a-SiO<sub>2</sub>/a-HfO<sub>2</sub> (oxide layer: 75% Th + 25% Ce) / ML-r2SCAN meta-GGA (remark: a learned potential made the glass; this method failed a lab check; the HfO2 is largely crystalline) / threshold shift: -0.440 V
a-SiO<sub>2</sub>/a-HfO<sub>2</sub> (oxide layer: 75% Sr + 25% Ta) / ML-r2SCAN meta-GGA (remark: a learned potential made the glass; this method failed a lab check; the HfO2 is largely crystalline) / threshold shift: -0.932 V
a-SiO<sub>2</sub>/a-HfO<sub>2</sub> (oxide layer: 75% V + 25% Te) / ML-r2SCAN meta-GGA (remark: a learned potential made the glass; this method failed a lab check; the HfO2 is largely crystalline) / threshold shift: -0.474 V
amorphous SiO2/HfO2 with an oxide layer of 75% Pm and 25% Dy / ML-r2SCAN meta-GGA (remark: a learned potential made the glass; this method failed a lab check; the HfO2 is largely crystalline) / threshold shift: -0.515 V